Approximate values from a learned model:

We ran ML-r2SCAN+rVV10 on Fm-3m ZrN(100) on Pm-3m MgAu(100) (remark: this method failed a lab check) and found that its work of separation is 1.91 J/m².

We ran ML-r2SCAN+rVV10 on amorphous Zr90Ti6B4 oxide (remark: a learned potential made the glass) and found that its formation energy is -3.60 eV/atom.